Estimated by a model fitted to DFT

C (Fd-3m), Au migration by the vacancy mechanism, diamond-cubic, on C's site, paired with a vacancy of C, charge +1
functional: ML-HSE
migration barrier: 7.33 eV

rhombohedral lithium metatantalate, interstitial S (S_{i}) diffusion, q = -2
functional: surrogate r²SCAN
migration barrier: 1.14 eV